O₄SbSc (space group P2/c) / ML-r2SCANh / static dielectric constant 13.5